Li2O(110) (antifluorite type) covered by Pt3Sn(111) by ML-r²SCAN+rVV10 (remark: this method failed a lab check) => work of separation W_sep 1.21 J/m²
Pu3Ga3Si4Pt12 [Amm2] by ML-r2SCAN => predicted E_gap 0.00 eV
C30H44Ge2PtS2 [P-1, #2] by ML-r²SCAN+rVV10 => conduction-band effective mass 5.8 m₀
amorphous Ge9Si27As25S39 by an ML model of a learned potential => ρ_mass 2.68 g/cm3
Ca3InBi3 [Pnma] by ML-HSE06 => predicted E_gap 0.29 eV
CsScO2 (110) surface [Pna21, #33] by ML-r²SCAN+D4 => E_vac − E_VBM 3.25 eV
Pd3Au on amorphous ZrO2 by ML-r2SCAN (remark: a learned potential made the glass; this method failed a lab check) => EWF 4.95 eV
In2AlP3 [I-4m2, #119] by ML-HSEsol (remark: without LO-TO splitting) => highest optical phonon frequency at Γ 426 cm-1
crystalline Ti3AlN4 in contact with a-SiO2 by ML-r2SCAN (remark: a learned potential made the glass; this method failed a lab check) => EWF 3.40 eV
LaIn5Fe3Au7 (01-11) surface [R-3, #148] by ML-RPBE => O adsorption energy (RPBE) -0.46 eV
NbCo7 (111) surface [Fm-3m, #225] by ML-r2SCAN => surface energy γ 2.29 J/m²
CdNi3(As2O7)2 [P21/c, #14] by ML-HSE06 => ε_inf 3.47